So the ML-estimated formation enthalpy of Cd₂Cl₄S₃ is -0.77 eV per atom.